{"compound": "(10-10)-oriented hexagonal ordered KZnAs0.5P0.5 surface", "space_group": "P-6m2", "system": "from the bulk band edges", "method": "ML-r2SCAN+rVV10", "ionization potential [eV]": 2.94}
{"compound": "Fd-3m Si(100) on Pm-3m SrTiO3(110)", "method": "ML-r2SCAN+rVV10 with HSE06 band edges", "valence offset (film less substrate) [eV]": 2.82}